compound; symmetry; system; functional; remark; result
t-ZrO2 (100)/anti-K2NiF4-type Ca4P2O (001) heterojunction; -; -; ML-r2SCAN+rVV10 with HSE06 band edges; -; Ev(ZrO2) - Ev(Ca4P2O) -3.4 eV
triclinic HfZrO4 (101) [baddeleyite (-101)] on top of tetragonal InGaP2 (001) [zincblende (100)]; -; -; ML-r2SCAN+rVV10; this method failed a lab check; W_sep 1.1 J/m^2
CaYSnI2Cl6; P3; -; ML-r2SCAN; -; electron effective mass m* 4 mₑ
SrSn3Te4; P4/mmm; (001) surface; ML-r2SCAN; -; specific surface energy 0.2 J/m^2